Calculated results with some random noise added

approximate HSE06 gives a vacancy on the O sublattice adjacent to an Al-for-Zr substitution in baddeleyite (ZrO2) a binding energy (energy cost of separating the pair) for Al(Zr)^0 + V(O)^2+ ⇌ (Al(Zr)-V(O))^2+ of 1.15 eV. approximate HSE06 gives a B-for-Si substitution adjacent to a B-for-C substitution in 4H-SiC a double acceptor level (−/2−) below Ec of 1.28 eV. approximate HSE06 gives Mg on Al's site next to N on O's site in α-Al2O3 in R-3c a binding energy (energy cost of separating the pair) for Mg(Al)^- + N(O)^3+ ⇌ (Mg(Al)-N(O))^2+ of 1.58 eV. approximate HSE06 predicts that a Ti-for-Hf substitution adjacent to a Si-for-Hf substitution in polar orthorhombic HfO2 in Pca21 has an acceptor ionization energy (0/−) of 3.75 eV. approximate HSE06 gives a Si-for-Hf substitution in ZrHfO4 in Pc (ordered alloy) an acceptor ionization energy (0/−) of 5.11 eV. approximate HSE06 gives a P-for-Si substitution adjacent to an O-for-N substitution in beta-Si3N4 a transition level (0/2−) below Ec of 1.94 eV. approximate HSE06 gives a Ga-for-Si substitution adjacent to a B-for-Si substitution in low quartz (SiO2) a binding energy (energy cost of separating the pair) for B(Si)^- + Ga(Si)^- ⇌ (B(Si)-Ga(Si))^2- of -0.71 eV. approximate HSE06 gives H at an interstitial site adjacent to a Cu-for-Ga substitution in GaAs a binding energy (energy cost of separating the pair) for Cu(Ga)^- + H(i)^+ ⇌ (Cu(Ga)-H(i))^0 of 0.74 eV. approximate HSE06 gives interstitial C in diamond cubic Si in Fd-3m a donor level (+/0) above Ev of 0.6 eV. approximate HSE06 gives Y on Sn's site next to a vacancy of Sn in alpha-SnO in P4/nmm a binding energy (energy cost of separating the pair) for neutral pair from neutral constituents of 1.76 eV. approximate HSE06 predicts that a Si-for-B substitution adjacent to a C-for-N substitution in cubic BN has a binding energy (energy cost of separating the pair) for C(N)^- + Si(B)^+ ⇌ (C(N)-Si(B))^0 of 1.16 eV. approximate HSE06 gives Al on Zn's site next to Sn on Zn's site in wurtzite ZnO in P63mc a binding energy (energy cost of separating the pair) for Al(Zn)^+ + Sn(Zn)^+ + e⁻ ⇌ (Al(Zn)-Sn(Zn))^+ of 0.05 eV.